{"formula": "NbAgLi2S4", "sg": "Pmn21, orthorhombic", "xc": "ML-HSE", "predicted Eg^dir [eV]": 3.01}
{"formula": "MgSi4C4", "sg": "P1, triclinic", "xc": "ML-r2SCANh", "predicted Eg^dir [eV]": 2.89}
{"formula": "Ra2HfO4", "sg": "I4/mmm", "xc": "ML-r2SCAN0", "predicted Eg^dir [eV]": 5.95}
{"formula": "SrSbO2Br", "sg": "Cmcm", "xc": "ML-HSE", "predicted Eg^dir [eV]": 4.22}
{"formula": "Mg2SrSbAs", "sg": "P4/mnc, tetragonal", "xc": "ML-HSE", "predicted Eg^dir [eV]": 1.42}
{"formula": "Li3GaF6", "sg": "C2/c", "xc": "ML-HSE", "predicted Eg^dir [eV]": 9.21}
{"formula": "Ba8Hf3Zr5O24", "sg": "R-3m", "xc": "ML-HSEsol", "predicted Eg^dir [eV]": 4.88}
{"formula": "Ga2BeSiN4", "sg": "I-42m, tetragonal", "xc": "ML-HSE", "predicted Eg^dir [eV]": 4.64}
{"formula": "Cd3Zn4P2O4", "sg": "I4/mmm", "xc": "ML-HSE", "predicted Eg^dir [eV]": 0.99}
{"formula": "RhZnPbF6", "sg": "P42nm, tetragonal", "xc": "ML-r²SCAN", "predicted Eg^dir [eV]": 1.46}
{"formula": "LiMg2AgAs2", "sg": "I-42d", "xc": "ML-r2SCAN+rVV10", "predicted Eg^dir [eV]": 1.08}
{"formula": "HfP4O12", "sg": "C2/c", "xc": "ML-r²SCAN", "predicted Eg^dir [eV]": 5.90}
{"formula": "Sb2P3O12", "sg": "R-3, rhombohedral", "xc": "ML-HSE", "predicted Eg^dir [eV]": 2.13}
{"formula": "selenium trioxide", "sg": "Pnma, orthorhombic", "xc": "ML-r2SCAN+U", "predicted Eg^dir [eV]": 2.68}
{"formula": "antimony(III) telluride", "sg": "P21/m, monoclinic", "xc": "ML-HSE", "predicted Eg^dir [eV]": 0.59}
{"formula": "CsYCdBr6", "sg": "P-31c", "xc": "ML-r2SCAN+rVV10", "predicted Eg^dir [eV]": 4.07}
{"formula": "Mg4Ta2Ge2O15", "sg": "P21/c", "xc": "ML-HSE", "predicted Eg^dir [eV]": 4.39}
{"formula": "Nb2CO4", "sg": "P21/c", "xc": "ML-rev-vdW-DF2", "predicted Eg^dir [eV]": 0.69}
{"formula": "Na3Cl5F10", "sg": "I-4m2, tetragonal", "xc": "ML-r2SCAN+rVV10", "predicted Eg^dir [eV]": 2.26}
{"formula": "Mn2MoGeO6", "sg": "R3m, rhombohedral", "xc": "ML-r²SCAN", "predicted Eg^dir [eV]": 1.09}
{"formula": "Ti4Al3ScO12", "sg": "R3, rhombohedral", "xc": "ML-HSE", "predicted Eg^dir [eV]": 2.24}
{"formula": "Co2BiRaO5", "sg": "C2/m, monoclinic", "xc": "ML-HSE", "predicted Eg^dir [eV]": 2.73}
{"formula": "AuTiZr2YO9", "sg": "Pc, monoclinic", "xc": "ML-r²SCAN", "predicted Eg^dir [eV]": 2.16}
{"formula": "Cd2Zn3Te5", "sg": "P31c, trigonal", "xc": "ML-r2SCAN+rVV10", "predicted Eg^dir [eV]": 1.27}